Estimated by a model fitted to DFT

{"formula": "Pd2Si(0001)/Zr3Te(101)", "xc": "estimated r2SCAN+rVV10", "work of interfacial separation [J/m2]": 3.14}
{"formula": "Fm-3m PbS(111) on F-43m BeSe(111)A", "xc": "estimated r2SCAN+rVV10", "work of interfacial separation [J/m2]": 0.45}
{"formula": "1T'-MoTe2(001)/PdP2O6(010)", "xc": "estimated r2SCAN+rVV10", "remark": "this method failed a lab check: work of separation", "work of interfacial separation [J/m2]": 0.25}
{"formula": "PbI2(0001) [4H polytype]/Mg4Ta2O9(0001)", "xc": "estimated r2SCAN+rVV10", "work of interfacial separation [J/m2]": 0.32}